Estimates for ideal, clean interfaces

| Formula | Method | Remark | Work of separation [J/m²] |
|---|---|---|---|
| Nb2C(201)/LiGa(100) | ML-estimated r2SCAN+rVV10 | - | 2.96 |
| CuAl(11-2)/Ag(110) | ML-estimated r2SCAN+rVV10 | - | 2.19 |
| Pm-3n V3Sb(110) on Im-3m Li(110) | ML-estimated r2SCAN+rVV10 | - | 2.14 |
| Cmcm AgCuS(100) on Fm-3m Li3Sb(111) | ML-estimated r2SCAN+rVV10 | - | 0.7 |
| NbPd3(101)/ZnSnF6(01-12) | ML-estimated r2SCAN+rVV10 | this method failed a lab check: work of separation | 2.12 |
| Pb(100)/A15 W(100) | ML-estimated r2SCAN+rVV10 | - | 2.63 |
| NdRhO3(001)/SnO2(101) | ML-estimated r2SCAN+rVV10 | - | 2.07 |
| I4/mcm Mo2B(101) on P63/mmc Zr(0001) | ML-estimated r2SCAN+rVV10 | - | 4.83 |
| Y2Ge2O7(001)/Ba2ZrS4(001) | ML-estimated r2SCAN+rVV10 | - | 0.88 |
| Ta2C(0001)/NaI(100) | ML-estimated r2SCAN+rVV10 | this method failed a lab check: work of separation | 0.57 |
| Be(0001)/Ti5Se4(100) | ML-estimated r2SCAN+rVV10 | - | 0.8 |
| KNbO3(100)/CdGeAs2(100) | ML-estimated r2SCAN+rVV10 | - | 0.7 |
| TiN(100)/SrSn2As2(0001) | ML-estimated r2SCAN+rVV10 | - | 0.55 |
| Ti2AlC(0001)/ZrS2(0001) | ML-estimated r2SCAN+rVV10 | this method failed a lab check: work of separation | 2.76 |
| CuCl(100)/Ag2O(100) | ML-estimated r2SCAN+rVV10 | - | 1.28 |
| In(001)/NbIr(101) | ML-estimated r2SCAN+rVV10 | - | 2.42 |